# Predictions of a model fitted to DFT for known or invented materials

According to ML-r²SCAN, Hf4Zn2Si3O11(SeO4) (space group P21) has a spacing of the two lowest CBs of 0.15 eV.
According to ML-r2SCAN+rVV10 shifted to the HSE06 gap, tetragonal barium thioaluminate (BaAl$_2$S$_4$) (space group P4/nbm) has a real part of the refractive index for E ∥ c at 589 nm of 2.16.
At the ML-HSE06 + spin-orbit coupling level, the GaAs$_{0.9375}$Sb$_{0.0625}$/Al$_{0.0625}$Ga$_{0.9375}$As heterojunction, pseudomorphic on GaAs(001) shows an estimated band gap E$_g$ of the second layer of 1.36 eV.
At the ML-r²SCAN level, Cr3TiTe6 (space group P-31m) shows a mean atomic volume of 25.7 A^3/atom.
At the ML-r2SCAN+U level, tetragonal ReMn$_4$CeBaO$_{10}$ (space group I4mm) shows a 11 component of the elastic stiffness tensor in Voigt notation of 222 GPa.
At the ML-r2SCAN+U shifted to the HSE06 gap level, Cs2CeCrO4 (space group P1) shows a refractive-index anisotropy at 589 nm of 0.146.
According to ML-r2SCAN with HSE06 band edges, interstitial N in Ta2VN5 (space group Cmc21) (in the growth that favours it most) (remark: further charges may be stable) has a defect formation energy at the valence band maximum (q = -1) of 4.88 eV.
According to ML-r²SCAN, orthorhombic V$_6$SrO$_{11}$ (space group Cmcm) has a 11 component of the elastic stiffness tensor in Voigt notation of 325 GPa.
At the ML-r2SCAN+rVV10 level, the Hf(0001)–Ta$_2$Si(112) (CuAl2 type) interface (remark: this method failed a lab check) shows a wetting angle of 18 degrees.
According to ML-r²SCAN, tetragonal BiCa$_5$ (space group P4/mmm) has an incompressibility K of 22 GPa.
At the ML-r2SCAN with HSE06 band edges level, NbRh3 on 6H-SiC(000-1) (remark: this method failed a lab check) shows a p-SBH of 1.89 eV.
At the ML-r2SCAN+rVV10 level, cubic FeNaFr$_2$I$_6$ (space group Fm$\bar{3}$m) shows a valence-band separation E$_{v1}$ − E$_{v2}$ within the VBM spin channel of 0.003 eV.